Machine-learning estimates, not calculations

NbP (001) deposited on TaP (001) / ML-r2SCAN+rVV10 / separation work: 6.73 J/m2
Pm-3m YPt3(110) on Pm-3m PbTiO3(100) / ML-r2SCAN+rVV10 (remark: this method failed a lab check: work of separation) / separation work: 1.93 J/m2
Ti3InN (111) deposited on AlInAs2 (100) [zincblende (110)] / ML-r2SCAN+rVV10 (remark: this method failed a lab check: work of separation) / separation work: 2.07 J/m2
C2/m As2Te3(100) on R3m KBrO3(11-20) / ML-r2SCAN+rVV10 / separation work: 0.18 J/m2
Pd7Se4 (010) deposited on ScNbO4 (010) / ML-r2SCAN+rVV10 (remark: this method failed a lab check: work of separation) / separation work: 0.76 J/m2
Ag2SeO4 (011) deposited on Li2S (110) / ML-r2SCAN+rVV10 / separation work: 1.33 J/m2
TaIr3 (110) deposited on MnPt (110) / ML-r2SCAN+rVV10 / separation work: 4.66 J/m2
LiBr (100) deposited on CaCN2 (01-12) / ML-r2SCAN+rVV10 / separation work: 0.38 J/m2
NaRhO2 (10-14) deposited on Cs2P3 (001) / ML-r2SCAN+rVV10 / separation work: 0.28 J/m2
BaSiO3 (001) deposited on CdBr2 (0001) / ML-r2SCAN+rVV10 / separation work: 0.26 J/m2
Fm-3m LaMg3(111) on R-3m LiPb(10-11) / ML-r2SCAN+rVV10 / separation work: 1.64 J/m2
Ba2PCl (10-14) deposited on Rb2HgO2 (001) / ML-r2SCAN+rVV10 / separation work: 0.39 J/m2